Learned estimates of DFT results for materials that may not exist (not calculations)

Calculations on the B2 PdSc (110) surface with ML-DFT (r2SCAN) yield an adsorption energy of O by r2SCAN of -2.5 eV.

Calculations on the (010) face of molybdenum cobalt silicide Mo6Co5Si7 [Ama2] with ML-DFT (r2SCAN) yield an adsorption energy of H2O by r2SCAN of -0.8 eV.

Calculations on the (102) surface of Sr2ZnPt2 [P4/mbm] with an ML model of the study of adsorption in HSE06+D4 (starting from r2SCAN's structures) yield an adsorption energy of H by HSE06+D4 of -0.6 eV.

Calculations on the intermetallic Y8PdAu2 (131) surface [C2/m] with an ML model of the study of adsorption in HSE06 (starting from r2SCAN+rVV10's structures) yield an adsorption energy of CO by HSE06 of -3.1 eV.

With ML-RPBE, we obtain for the (111) surface of MgNi20Hg2B6 [Fm-3m] an adsorption energy of H by RPBE of -0.5 eV.

With ML-RPBE, we obtain for the Ta3C2N (001) surface [Immm] an adsorption energy of H by RPBE of 0.0 eV.

With ML-RPBE, we obtain for the (0001) face of lithium nickel titanium telluride LiNi16Ti24Te8 [P3m1] an adsorption energy of H by RPBE of -0.3 eV.

With ML-RPBE, we obtain for the (100) face of tantalum nitride TaN [Fm-3m] an adsorption energy of CO by RPBE of -1.0 eV.

With ML-RPBE, we obtain for the intermetallic TmYBi2 (10-14) surface [P-3m1] an adsorption energy of H by RPBE of 0.6 eV.

Calculations on the MnLiSeBr (001) surface [P2_1/c] with ML-RPBE yield an adsorption energy of H by RPBE of 1.4 eV.

Calculations on the (130) face of zirconium scandium tin nitride Zr4ScSn6N4 [Cmcm] with an ML model of the study of adsorption in HSE06+D4 (starting from r2SCAN's structures) yield an adsorption energy of CO by HSE06+D4 of -1.2 eV.

With an ML model of the study of adsorption in HSE06+D4 (starting from r2SCAN's structures), we obtain for the (10-1) surface of Sc3Zn4SiOs8 [C2] an adsorption energy of OH by HSE06+D4 of -1.6 eV.

Calculations on the (10-12) surface of Sr9MnNi5O18 [P63mc] with ML-RPBE yield an adsorption energy of S by RPBE of -0.7 eV.

Calculations on the In13Si3NSe9 (3-1-21) surface [R3] with ML-RPBE yield an adsorption energy of N by RPBE of 0.6 eV.

With ML-RPBE, we obtain for the Ta5Hf2Si8N11 (110) surface [F-43m] an adsorption energy of N by RPBE of -1.3 eV.

With ML-DFT (r2SCAN), we obtain for the (011) face of strontium gallium oxide Sr3GaO2 [Pnma] an adsorption energy of H by r2SCAN of -0.8 eV.

Calculations on the (20-21) face of sodium yttrium sulfide NaY2S3 [P6_3/mmc] with an ML model of the study of adsorption in HSE06+D4 (starting from r2SCAN's structures) yield an adsorption energy of NH3 by HSE06+D4 of -1.2 eV.

With ML-RPBE, we obtain for the (120) surface of TaNbGa2 [Pmc21] an adsorption energy of C by RPBE of 1.5 eV.

Calculations on the (21-31) face of iridium gallium germanide Ir4Ga3Ge [R3] with ML-DFT (r2SCAN) yield an adsorption energy of CO by r2SCAN of -2.4 eV.

With an ML model of the study of adsorption in HSE06 (starting from r2SCAN's structures), we obtain for the ordered Mg0.1Hg0.9 (001) surface [P4/mmm] an adsorption energy of CO by HSE06 of 0.1 eV.

Calculations on the (001) surface of Co8Th24CuHg7 [P4mm] with an ML model of the study of adsorption in HSE06 (starting from r2SCAN's structures) yield an adsorption energy of CO by HSE06 of -2.3 eV.

Calculations on the (213) surface of Y2Mg3Au2 [I4mm] with ML-DFT (r2SCAN) yield an adsorption energy of NH2 by r2SCAN of -1.7 eV.

With ML-BEEF-vdW, on RPBE's structures, we obtain for the intermetallic TaZn (110) surface [Pm-3m] an adsorption energy of H by BEEF-vdW of -0.8 eV.

With ML-RPBE, we obtain for the Na2Si2O5 (001) surface [P2_1/c] an adsorption energy of N by RPBE of 3.2 eV.

Calculations on the (010) surface of Ni6Ir20PtAu3 [Cm] with ML-DFT (r2SCAN) yield an adsorption energy of CO by r2SCAN of -1.7 eV.

Calculations on the Pd2SnScTmY2 (001) surface [P1] with ML-DFT (r2SCAN) yield an adsorption energy of CH3 by r2SCAN of -0.2 eV.

With an ML model of the study of adsorption in HSE06 (starting from r2SCAN's structures), we obtain for the (010) face of bismuth sulfide Bi2S3 [Fddd] an adsorption energy of S by HSE06 of 0.6 eV.

Calculations on the Ti2Ge9Se16 (100) surface [P-1] with ML-RPBE yield an adsorption energy of OH by RPBE of 0.6 eV.

With ML-DFT (r2SCAN), we obtain for the (100) face of radium lanthanum sulfide RaLa2S4 [Pnma] an adsorption energy of H by r2SCAN of 0.9 eV.

Calculations on the intermetallic TiCu3 (11-22) surface [P-6c2] with an ML model of the study of adsorption in HSE06 (starting from r2SCAN's structures) yield an adsorption energy of N by HSE06 of -1.8 eV.

With ML-DFT (r2SCAN), we obtain for the intermetallic Y4Li9Al24 (001) surface [C2/m] an adsorption energy of OH by r2SCAN of -1.5 eV.

Calculations on the intermetallic Zn4In7Ga4Ni6 (01-11) surface [P-3m1] with ML-RPBE yield an adsorption energy of H by RPBE of -0.1 eV.